Estimates, from a fitted model

# ML-estimated heat of formation [eV/atom]; ML-estimated point of fusion [K]; ML-estimated Debye temperature [K]; ML-estimated thermal conductivity [W m⁻¹ K⁻¹]
SnHf₃ is -0.39, 2100, 201, 9.9
Ca₄CuO₅ is -2.79, 2244, 537, 4.61
Fe₄Ti is -0.15, 1630, 446, 21.6
LiSi₂ is -0.12, 1113, 558, 12.3
cubic PtNa₂I₆ (No. 225) is -0.72, 669, 116, 0.72
V₂Nb is -0.09, 2087, 319, 14.2
AgNaH₄TeO₆ is -1.12, 684, 314, 1.08
Ta0.9Nb0.1Fe1.17Te3 is -0.33, 1255, 182, 1.66